These calculated values have been blurred a little, so none is exact

At the approximate HSE06 level, interstitial O beside Hf substituting for Zr in monoclinic ZrO2 (P21/c) shows a binding energy at E_F = the conduction band's bottom of -0.41 eV.
According to approximate HSE06, C on N's site next to Ga on Al's site in wurtzite AlN (P63mc) has a pair binding energy (C_N(+1) + Ga_Al(0) → C_N–Ga_Al(+1)) of -0.26 eV.
At the approximate HSE06 level, Mg on Hf's site next to Sc on Hf's site in polar orthorhombic HfO2 (remark: the host may rearrange around Mg_Hf–Sc_Hf(+1); the host may rearrange around Mg_Hf(+1)) shows a binding energy of the complex formed via Mg_Hf(+1) + Sc_Hf(0) → Mg_Hf–Sc_Hf(+1) of 0.75 eV.
According to approximate HSE06, the Ga-on-Zn substitution as a nearest neighbour of the F_O substitutional defect in wurtzite ZnO has a binding energy (positive if they attract) (F_O(+1) + Ga_Zn(+1) → F_O–Ga_Zn(+2)) of -0.87 eV.
According to approximate HSE06, a Ga_Cd substitution beside Ga replacing a Cd atom in zinc-blende CdTe (F-43m) has a binding energy (positive if they attract) (Ga_Cd(+1) + Ga_Cd(+1) → Ga_Cd–Ga_Cd(+2)) of -0.3 eV.
According to approximate HSE06, the nearest-neighbour configuration of one Y atom in place of a host Hf atom and the Ti_Hf substitutional defect in HfZrO4 (Pc) (an ordered alloy) has a binding energy (attraction positive) for Ti_Hf(-2) + Y_Hf(-1) → Ti_Hf–Y_Hf(-3) of -0.49 eV.
According to approximate HSE06, interstitially diffusing Pt in the 0 charge state in cubic BN has a migration barrier (in all three dimensions) of 3.51 eV.
According to approximate r2SCAN, F on O moving with a neighbouring V_O [+3] in ZrSiO4 (zircon-type) (remark: The r2SCAN search in 324 sites also met a path whose top is at only about 2.3 eV) has a kinetic barrier to long-range diffusion (in all three dimensions) of 2.85 eV.
According to approximate HSE06, a nearest-neighbor pair of a V_Ga vacancy and Mg in place of one Ga atom in zinc-blende GaP (remark: Mg_Ga–v_Ga(0) can rearrange into a lower defect; Mg_Ga–v_Ga can rearrange into a lower defect; v_Ga can rearrange into a lower defect) has a binding energy (Fermi level at the valence band's top) of 1.01 eV.
According to approximate HSE06, B on the Ga sublattice next to H at an interstitial site in wurtzite GaN (P63mc) has a Fermi-level-dependent binding energy at the valence band's top of 1.38 eV.
According to approximate r2SCAN, C_O–V_O pair in the 0 charge state in rutile SnO2 (unpaired electrons: 2) (remark: At the lowest form or the saddle a carrier is only weakly bound, and spreads over much of the supercell) has an energy barrier for diffusion (excluding formation) (along [0 0 1]) of 2.14 eV.
According to approximate HSE06, one Ge atom in place of a host Y atom directly beside substitutional Zr on the Y site in bixbyite Y2O3 has an energy lowering upon pairing, Ge_Y(-1) + Zr_Y(+1) → Ge_Y–Zr_Y(0) of 0.88 eV.
According to approximate HSE06, an empty O lattice site and a vacant O site side by side in rock-salt MgO has a stabilization energy of the pair in v_O(0) + v_O(0) → v_O–v_O(0) of 0.33 eV.
At the approximate HSE06 level, calcium replacing a gallium atom in β-Ga2O3 (C2/m) shows an energy of the +1/0 transition above the valence band top of 0.72 eV.
According to approximate HSE06, the +1 state of interstitial Al in Si3N4 (P63/m) (β-phase) has an energy barrier for diffusion (excluding formation) (along [0 0 1]) of 0.88 eV.
According to approximate HSE06, nitrogen replacing a germanium atom paired with a Sb_Ge substitution in diamond-cubic Ge (Fd-3m) has a complex binding energy with E_F at the valence band's top of 0.67 eV.
At the approximate HSE06 level, F on the O sublattice in the first coordination shell of the F_O substitutional defect in corundum (Al2O3) shows a 0/-2 level relative to the VBM of 7.64 eV.
At the approximate HSE06 level, the Ag interstitial [+1] in Sc2O3 (bixbyite) shows an energy barrier for diffusion (excluding formation) (in all three dimensions) of 1.66 eV.
At the approximate HSE06 level, the B_Si-B_Si complex in α-quartz SiO2 shows a pair binding energy at total charge -2 of -1.32 eV.
According to approximate HSE06, a nearest-neighbor pair of P at a Si site and B on the Si site in 3C-SiC (F-43m) has a binding energy of the neutral pair of 2.38 eV.
At the approximate r2SCAN level, the interstitial Ta atom with charge +2 in AlAs (zinc-blende, unpaired electrons: 3) (remark: If the spin changes on the way, to 1 unpaired electrons, the barrier in r2SCAN could be as low as 2.27 eV; If the spin changes on the way, to 1 unpaired electrons, the barrier in HSE06 could be as low as 2.34 eV) shows a migration energy (in all three dimensions) of 2.58 eV.
At the approximate HSE06 level, a single H interstitial and the V_As defect on neighbouring sites in cubic BAs (F-43m) (remark: v_As–H_i(0) can rearrange into a lower defect; v_As–H_i(-1) can rearrange into a lower defect; v_As–H_i can rearrange into a lower defect) shows a ε(0/-1) measured down from the conduction band edge of 1.13 eV.
According to approximate HSE06, the nearest-neighbour configuration of P at a site normally held by In and a single Si atom replacing In in zinc-blende InP has a binding energy for P_In(+1) + Si_In(+1) → P_In–Si_In(+2) of -0.02 eV.
According to approximate HSE06, Na on the Ca sublattice with La occupying one Ca site as its nearest neighbour in alpha-CaF2 has an energy released by the reaction La_Ca(+1) + Na_Ca(0) → La_Ca–Na_Ca(+1) of 0.26 eV.